Rough figures, taken from calculations and perturbed at random

Calculations on N on O's site next to interstitial F in monoclinic HfO2 (P21/c) with approximate HSE06 (remark: N_O–F_i(+3) can rearrange into a lower defect; the host may rearrange around N_O–F_i(+3); N_O–F_i(+2) can rearrange into a lower defect; the host may rearrange around N_O–F_i(+2); N_O–F_i can rearrange into a lower defect) yield a (+2/+3) defect level above the top of the valence band of 1.2 eV.

Calculations on an aluminum-site vacancy complexed with substitutional nitrogen on the oxygen site in θ-Al$_{2}$O$_{3}$ with approximate HSE06 (remark: N_O–v_Al can rearrange into a lower defect) yield a (0/+1) defect level above the top of the valence band of 2.71 eV.

Calculations on substitutional scandium on the magnesium site complexed with substitutional boron on the magnesium site in periclase (MgO) with approximate HSE06 yield a (-1/0) defect level above the top of the valence band of 6.03 eV.